## (0 0 1) Zn3Cd3Ni surface (Ama2)
ML-PBEsol results
work function φ: 4.11 eV